{"compound": "GaAlF6", "space_group": "R-3", "system": "Se on F's site", "method": "ML-HSE", "remark": "further charges may be stable", "(0/-1) CTL above the VBM [eV]": 6.10}
{"compound": "Cs2UO2(P2O7)", "space_group": "Pmmn", "system": "interstitial H", "method": "ML-DD-RSH-CAM", "remark": "further charges may be stable", "(0/-1) CTL above the VBM [eV]": 6.24}
{"compound": "tetragonal LuTaO4", "space_group": "I41/a", "system": "Fe substituting for Ta (FeTa)", "method": "ML-DD-RSH-CAM", "remark": "further charges may be stable", "(0/-1) CTL above the VBM [eV]": 1.89}
{"compound": "orthorhombic Mg2ScPN4", "space_group": "Pmn21", "system": "interstitial N (N_i)", "method": "ML-r2SCAN with HSE06 band edges", "remark": "further charges may be stable", "(0/-1) CTL above the VBM [eV]": 2.05}
{"compound": "monoclinic Sr3LaScN4", "space_group": "Cm", "system": "missing N atom (VN)", "method": "ML-HSE", "remark": "further charges may be stable", "(0/-1) CTL above the VBM [eV]": 2.20}
{"compound": "CdSe", "space_group": "P63mc", "system": "Al on Cd's site", "method": "ML-r2SCAN+rVV10 with HSE06 band edges", "remark": "further charges may be stable", "(0/-1) CTL above the VBM [eV]": 2.06}
{"compound": "SrS3", "space_group": "Aea2", "system": "P on S's site", "method": "ML-r2SCAN+rVV10 with HSE06 band edges", "remark": "further charges may be stable", "(0/-1) CTL above the VBM [eV]": 0.94}
{"compound": "monoclinic Ag2HfAs2O6", "space_group": "C2/m", "system": "Hf-on-As antisite defect (HfAs)", "method": "ML-HSE", "remark": "further charges may be stable", "(0/-1) CTL above the VBM [eV]": 2.43}